# Neural-network predictions for real and hypothetical materials

ML-r²SCAN gives Cr3In (Pm-3n, No. 223) a C12 of 48 GPa.
ML-r²SCAN gives Y2ScAlC (P4/mmm, No. 123) an optical absorption per unit volume of a small spherical particle in water between 400 and 700 nm of 12.7 μm²/μm³.